Mg<sub>3</sub>Si<sub>2</sub>As<sub>4</sub> (C2/c, #15) by ML-HSE06 with spin-orbit coupling where it matters, averaged at 300 K, over all directions => direction-averaged hole mass from HSE06 0.5 m0